Sr2Ag3Bi2Ir2Ru3 in P-6m2; ML-r2SCAN; estimated band gap: 0.0 eV
Sr4PdO6 in R-3c, (11-20) surface plane, from the bulk band edges; ML-r2SCAN; ionization potential: 3.7 eV
Sc5Al in R-3; ML-r2SCAN; modulus of elasticity in shear: 37 GPa
ZnB4As4Se in R3m, zinc-site aluminum, under the most favorable growth conditions for the defect; ML-r2SCAN with HSE06 band edges (remark: further charges may be stable); defect formation energy E^f for a mid-gap Fermi level: 1.2 eV
Cu3InO3 in Pnna; ML-r2SCAN+rVV10; conduction-band effective mass: 0.6 mₑ
CaGd2O4 in Pnma, T = 300 K; ML-r2SCAN; lattice thermal conductivity κ_l in the absence of isotopic disorder: 2.2 W/(m K)
ordered Ba0.5Ca0.5H2 in P4/nmm; ML-r2SCAN; estimated band gap: 2.1 eV
Rb2InBO4 in I-4, B and In on each other's sites, charge: 0; ML-r2SCAN; formation energy of a close antisite pair: 1.5 eV
glassy SiO2-In2O3-B2O3 (molar ratio 87.6:8.4:3.9); ML-r2SCAN (remark: a learned potential made the glass); low-frequency dielectric constant: 5.0
VSe2I2 in C2/m, (11-1) surface; ML-r2SCAN+rVV10; ionization potential: 5.6 eV
BePt4S5 in P-4m2, (001) surface plane; an ML model of the study of adsorption in HSE06+D4 (starting from r2SCAN's structures); adsorption energy of sulfur from HSE06 with the D4 dispersion correction: 0.0 eV
Ca2VO4 in P21/c; ML-r2SCAN; valence-band hole effective mass: 17 mₑ